- VGe2 on SiGe(110): ML-r2SCAN with HSE06 band edges (remark: this method failed a lab check) electron Schottky barrier 0.72 eV
- RhSn on CdZnTe2(001): ML-r2SCAN with HSE06 band edges (remark: this method failed a lab check) electron Schottky barrier 0.71 eV
- MoAl5 on SiGe(110): ML-r2SCAN with HSE06 band edges (remark: this method failed a lab check) electron Schottky barrier 0.67 eV
- MgB2 on InP(110): ML-r2SCAN with HSE06 band edges (remark: this method failed a lab check) electron Schottky barrier 0.17 eV
- TaSi2 on Ge(110): ML-r2SCAN with HSE06 band edges (remark: this method failed a lab check) electron Schottky barrier 0.54 eV
- LaPt2 on InAlP2(110): ML-r2SCAN with HSE06 band edges (remark: this method failed a lab check) electron Schottky barrier 1.07 eV
- Co2Si on diamond(111): ML-r2SCAN with HSE06 band edges (remark: this method failed a lab check) electron Schottky barrier 4.34 eV
- MoIr on Cd2SeTe(001): ML-r2SCAN with HSE06 band edges (remark: this method failed a lab check) electron Schottky barrier 0.18 eV
- Mo3P on GaN(10-10): ML-r2SCAN with HSE06 band edges (remark: this method failed a lab check) electron Schottky barrier 0.89 eV
- PtSi on c-BN(110): ML-r2SCAN with HSE06 band edges (remark: this method failed a lab check) electron Schottky barrier 2.72 eV
- Ni on ZnO(000-1): ML-r2SCAN with HSE06 band edges (remark: this method failed a lab check) electron Schottky barrier 0.02 eV
- IrGa on AlN(0001): ML-r2SCAN with HSE06 band edges (remark: this method failed a lab check) electron Schottky barrier 2.79 eV
- ScH2 on Ga2AsP(110): ML-r2SCAN with HSE06 band edges (remark: this method failed a lab check) electron Schottky barrier 0.89 eV
- Nb3Pb on 4H-SiC(000-1): ML-r2SCAN with HSE06 band edges (remark: this method failed a lab check) electron Schottky barrier 1.75 eV
- V3Sn on AlN(0001): ML-r2SCAN with HSE06 band edges (remark: this method failed a lab check) electron Schottky barrier 2.17 eV
- CaBi2 on F-terminated diamond(110): ML-r2SCAN with HSE06 band edges (remark: this method failed a lab check) electron Schottky barrier 0.76 eV
- Mg2Er on β-Ga2O3(010): ML-r2SCAN with HSE06 band edges (remark: this method failed a lab check; 4f levels left out) electron Schottky barrier 0.02 eV
- VPd2 on O-terminated diamond(111): ML-r2SCAN with HSE06 band edges (remark: this method failed a lab check) electron Schottky barrier 3.37 eV
- ScGa3 on AlGaN2(0001): ML-r2SCAN with HSE06 band edges (remark: this method failed a lab check) electron Schottky barrier 1.74 eV
- Nb3Ga on GaAs(100): ML-r2SCAN with HSE06 band edges (remark: this method failed a lab check) electron Schottky barrier 0.61 eV
- Fe2As on Ge(110): ML-r2SCAN with HSE06 band edges (remark: this method failed a lab check) electron Schottky barrier 0.52 eV
- WIr on Si(111): ML-r2SCAN with HSE06 band edges (remark: this method failed a lab check) electron Schottky barrier 0.63 eV
- Hf5Ge3 on AlN(10-10): ML-r2SCAN with HSE06 band edges (remark: this method failed a lab check) electron Schottky barrier 2.38 eV
- TaNi3 on c-BN(001): ML-r2SCAN with HSE06 band edges (remark: this method failed a lab check) electron Schottky barrier 3.40 eV
- Hf3Si2 on SiGe(001): ML-r2SCAN with HSE06 band edges (remark: this method failed a lab check) electron Schottky barrier 0.51 eV
- ScNi2 on AlAs(110): ML-r2SCAN with HSE06 band edges (remark: this method failed a lab check) electron Schottky barrier 0.65 eV
- Zr2Ga on SiGe(100): ML-r2SCAN with HSE06 band edges (remark: this method failed a lab check) electron Schottky barrier 0.46 eV
- BePd on ZnSe(001): ML-r2SCAN with HSE06 band edges (remark: this method failed a lab check) electron Schottky barrier 1.07 eV
- YNi on Si(110), with segregated Er: ML-r2SCAN with HSE06 band edges (remark: this method failed a lab check; 4f levels left out) electron Schottky barrier 0.39 eV
- LaPd3 on Si(111), with segregated Cl: ML-r2SCAN with HSE06 band edges (remark: this method failed a lab check) electron Schottky barrier 0.60 eV
- V3Sn on Si(110), with segregated Te: ML-r2SCAN with HSE06 band edges (remark: this method failed a lab check) electron Schottky barrier 0.23 eV
- YSe on BP(110): ML-r2SCAN with HSE06 band edges (remark: this method failed a lab check) electron Schottky barrier 1.58 eV